Surrogate-model predictions

formula & method & remark & interfacial work of separation [J m-2] \\
\hline
Fm-3m LuS(100) on I4/mcm Hf2Si(211) & ML-r2SCAN+rVV10 & - & 1.79 \\
Ni(001) on Mo2C(110) (ζ-Fe2N structure) & ML-r2SCAN+rVV10 & this method has passed no lab check, and failed one on pairs that react & 4.23 \\
L21 Co2MnAl (100) on top of tetragonal InGaAs2 (100) [zincblende (110)] & ML-r2SCAN+rVV10 & this method failed a lab check: work of separation & 2.29 \\
Ca(111) on MgO(110) (rock salt structure) & ML-r2SCAN+rVV10 & this method failed a lab check: a work of adhesion's change between two substrates & 1.75 \\
orthorhombic Ag3Sn (001) on top of monoclinic Hf2Te (001) & ML-r2SCAN+rVV10 & - & 1.16 \\
hcp Lu (0001) on top of cubic ZnSe2 (110) & ML-r2SCAN+rVV10 & this method failed a lab check: work of separation & 3.65 \\
trigonal Pr2O2Se (0001) on top of cubic BaTe (100) & ML-r2SCAN+rVV10 & - & 0.54 \\
fcc Co (110) on top of orthorhombic SrHfO3 (001) & ML-r2SCAN+rVV10 & this method failed a lab check: work of separation & 1.46 \\
pyrite-type CuS2 (110) on top of cubic Ge (100) & ML-r2SCAN+rVV10 & this method failed a lab check: work of separation & 1.25 \\
trigonal Sc2C (0001) on top of β-K2SO4 (100) & ML-r2SCAN+rVV10 & this method failed a lab check: work of separation & 0.47 \\
R-3m BaSiF6(11-20) on I4/mmm Th2N2Te(101) & ML-r2SCAN+rVV10 & - & 0.63 \\
film of Ce (111) on Mo-terminated Mo3Si (110) (A15 structure) & ML-r2SCAN+rVV10 & this method has passed no lab check, and failed one on pairs that react & 3.76 \\
rhombohedral Ti8C5 (01-15) on top of half-Heusler NbFeSb (110) & ML-r2SCAN+rVV10 & this method failed a lab check: work of separation & 2.66 \\
orthorhombic Nb2C (011) on top of L21 Co2FeAl (110) & ML-r2SCAN+rVV10 & - & 2.9 \\
bcc Li (100) on top of cubic LaCd (110) & ML-r2SCAN+rVV10 & - & 1.22 \\
TiN(001) on HfC(110) (rock salt structure) & ML-r2SCAN+rVV10 & this method has passed no lab check, and failed one on pairs that react & 2.88 \\
Fm-3m LiBr(100) on Fd-3m ZnRh2O4(100) & ML-r2SCAN+rVV10 & - & 0.81 \\
trigonal CaI2 (0001) on top of cubic BaS (100) & ML-r2SCAN+rVV10 & - & 0.21 \\
Pm-3m YAg(100) on Fm-3m Ag(111) & ML-r2SCAN+rVV10 & - & 2.42 \\
monoclinic TaAs2 (20-1) on top of rock-salt CdO (100) & ML-r2SCAN+rVV10 & this method failed a lab check: work of separation & 0.99 \\
tetragonal CoSn2 (100) on top of rhombohedral InSe (0001) & ML-r2SCAN+rVV10 & this method failed a lab check: work of separation & 0.3 \\
β-Mo2N (101) on top of rock-salt TbTe (100) & ML-r2SCAN+rVV10 & - & 2.66 \\
tetragonal Y2BiO2 (001) on top of cubic YB12 (100) & ML-r2SCAN+rVV10 & - & 3.44 \\
orthorhombic Ba3P4 (110) on top of cubic PbS (110) & ML-r2SCAN+rVV10 & - & 0.85 \\
cubic RuSi (110) on top of cubic LaAlO3 (110) & ML-r2SCAN+rVV10 & - & 1.53 \\
film of Re (0001) on BeAl2O4 (100) (olivine structure) & ML-r2SCAN+rVV10 & this method failed a lab check: a work of adhesion's change between two substrates & 1.62 \\
P4mm BaTiO3(110) on Fm-3m BaO(100) & ML-r2SCAN+rVV10 & - & 0.5 \\
P42/mnm Ti2N(210) on Cmcm NaAlF4(010) & ML-r2SCAN+rVV10 & this method failed a lab check: work of separation & 0.32 \\
hexagonal NbN (10-10) on top of α2-Ti3Al (20-21) & ML-r2SCAN+rVV10 & - & 4.21 \\
I41/amd TiO2(101) on Ama2 Sr2SnS4(010) & ML-r2SCAN+rVV10 & - & 0.66 \\
I4/mmm La2O2Te(103) on Pm-3m CsBr(110) & ML-r2SCAN+rVV10 & - & 0.39 \\
fluorite-type NiSi2 (111) on top of orthorhombic TiSi (001) & ML-r2SCAN+rVV10 & - & 2.89 \\